Estimated by a model fitted to DFT

According to ML-estimated r2SCAN+rVV10, Rh (001) on MoN (0001) (δ-MoN type) (remark: this method has passed no lab check, and failed one on pairs that react) has a work of separation of 3.88 J/m².
According to ML-estimated r2SCAN+rVV10, Fm-3m ScN(100) on P42/mnm GeO2(100) has a work of separation of 0.83 J/m².
According to ML-estimated r2SCAN+rVV10, Ti(0001) on NbN(001) (rock salt structure) (remark: this method has passed no lab check, and failed one on pairs that react) has a work of separation of 3.61 J/m².
According to ML-estimated r2SCAN+rVV10, the rock-salt InTe (100)/orthorhombic ZrSi (111) interface has a work of separation of 1.11 J/m².
At the ML-estimated r2SCAN+rVV10 level, Pt3Sn(111) on PdSi(011) (MnP structure) (remark: this method has passed no lab check, and failed one on pairs that react) shows a work of separation of 2.97 J/m².
At the ML-estimated r2SCAN+rVV10 level, the hcp Er (0001)/cubic TiIr3 (111) interface shows a work of separation of 4.36 J/m².
At the ML-estimated r2SCAN+rVV10 level, the TaN (10-11) (P-62m)/cubic ZrN (100) interface shows a work of separation of 2.31 J/m².
According to ML-estimated r2SCAN+rVV10, the fcc Rh (110)/TiO2 (110) (P42/mnm) interface (remark: this method failed a lab check: work of separation) has a work of separation of 1.32 J/m².
At the ML-estimated r2SCAN+rVV10 level, the rock-salt NdSb (100)/stannite Cu2CdGeTe4 (001) interface (remark: this method failed a lab check: work of separation) shows a work of separation of 0.95 J/m².
According to ML-estimated r2SCAN+rVV10, the hexagonal LaZn5 (10-10)/CrB-type NiB (010) interface has a work of separation of 2.85 J/m².
According to ML-estimated r2SCAN+rVV10, the orthorhombic Co2Si (101)/cubic CsPbF3 (100) interface (remark: this method failed a lab check: work of separation) has a work of separation of 1.01 J/m².
According to ML-estimated r2SCAN+rVV10, Mo (110) on Ti5Si3 (10−10) (Mn5Si3 type) (remark: this method has passed no lab check, and failed one on pairs that react) has a work of separation of 4.61 J/m².
At the ML-estimated r2SCAN+rVV10 level, the orthorhombic VB (010)/hexagonal V2AlC (0001) interface shows a work of separation of 6.14 J/m².
According to ML-estimated r2SCAN+rVV10, the orthorhombic SiSe2 (100)/trigonal BaMg2Bi2 (0001) interface has a work of separation of 0.2 J/m².
According to ML-estimated r2SCAN+rVV10, the delafossite PtCoO2 (11-20)/tetragonal YSi2 (001) interface has a work of separation of 3 J/m².
According to ML-estimated r2SCAN+rVV10, the tetragonal ZrH2 (101)/orthorhombic CaCl2 (110) interface (remark: this method failed a lab check: work of separation) has a work of separation of 0.36 J/m².